A machine-learned model estimated all of the following values to approximate the stated functional; they are not calculations or measurements. Some random noise has been added.

The surrogate HSE06 data give the defect binding energy (pair and separate parts all uncharged, positive means bound) for a defect pair in bulk hexagonal BN with W at an interstitial site next to H at an interstitial site as 2.6 eV.
For zinc-blende BAs containing interstitial Pd and one Ru atom in an interstitial position as nearest neighbours, the binding energy (cost of moving the two defects far apart, all species neutral) expected from surrogate HSE06 is 1.3 eV.
Based on surrogate r2SCAN, the impurity-modified work of separation for an overlayer of Al(111) on N-ended Ti3AlN(001) (antiperovskite structure) with C at 0.83 monolayer coverage at the buried interface (remark: not checked against measurements) is estimated at about 1.5 J/m².
We consider the B interstitial where Hf5Si3 meets SiGe(110) (remark: an idealized interface), for which the surrogate r2SCAN bulk-to-interface segregation energy is -3.72 eV.
The value we adopt for the surrogate r2SCAN best-site segregation energy (interface minus semiconductor interior) of substitutional P on the Si site at the NiSi2/Si(110) interface (remark: an idealized interface) is -0.61 eV.
For Ca at a site normally held by Ga and one B atom in place of a host In atom side by side in InGaZnO4 (P2/m), the surrogate HSE06 pairing energy (isolated neutral defects minus neutral pair, positive if bound) is 0.9 eV.
System: Se on a host lattice site at the interface that Ge(110) forms with YSi (CrB type) (remark: an idealized interface); functional: surrogate r2SCAN; interface segregation energy (lowest-energy interface site minus semiconductor bulk site): -3.17 eV.
We report the surrogate HSE06 pair binding energy (neutral charge states, negative if unbound) for one Ni atom in an interstitial position and one Zn atom in an interstitial position on neighbouring sites in SiGe as about 0.4 eV.
Next is Na at an interstitial site at an interface site in the amorphous La0.6Al0.4O1.5/Ge(001) stack (remark: an idealized interface; a learned potential made the glass), where surrogate r2SCAN puts the energy of segregation (dopant at the optimal interface site minus dopant in the semiconductor) at about -3.0 eV.
Surrogate r2SCAN | N at an interstitial site at the buried interface of YIn3 (relaxed from COD 1539399)-covered Si(110) (remark: an idealized interface) | segregation energy (final minus initial energy as the dopant leaves the semiconductor interior for the best interface site) | -2.5 eV
What does surrogate HSE06 give for the binding energy (cost of moving the two defects far apart, all species neutral) of S at an interstitial site and F on the C sublattice in adjacent positions in the 3C-SiC lattice? 6.31 eV.
The surrogate HSE06 value of the total association energy (energy released when the vacancy and all dopants come together, all species neutral) for the SZn2V cluster in silicon is about 6.2 eV.
With exchange and correlation described by surrogate r2SCAN, the bulk-to-interface transfer energy (dopant energy at the best interface site minus that in the semiconductor) for the C interstitial located at the Si(110)/GdSi boundary (remark: an idealized interface) is -3.37 eV.
The surrogate r2SCAN+rVV10 result for the work of separation after relaxation of Cu3Au(111) in contact with CaF2(111) (fluorite structure) across an interface containing S at 11.2 atoms per nm² (remark: this method failed a lab check: a work of adhesion's change between two substrates) is about 0.34 J/m2.
The value we adopt for the surrogate r2SCAN+rVV10 relaxed separation energy per unit area of Tl(0001) bonded to KBr(001) (rock salt structure) with an amount of Mg equivalent to 0.92 ML in between (remark: this method failed a lab check: a work of adhesion's change between two substrates) is about 0.35 J/m².
For the pair dissociation energy (energy needed to split the neutral pair into isolated neutral defects) for silicon with the Zn interstitial sitting right next to Re on the Si sublattice, the surrogate HSE06 value is 2.99 eV.
The surrogate HSE06 number for the pair stabilization energy (energy saved by combining two neutral defects into a neutral complex) of Si occupying one As site directly beside substitutional P on the As site in InGaAs2 (P-4m2) is about -0.1 eV.
We consider the nearest-neighbour configuration of an interstitial W atom and one Ni atom in an interstitial position in zinc-blende GaP, for which the surrogate HSE06 pair dissociation energy (energy needed to split the neutral pair into isolated neutral defects) is about 0.8 eV.
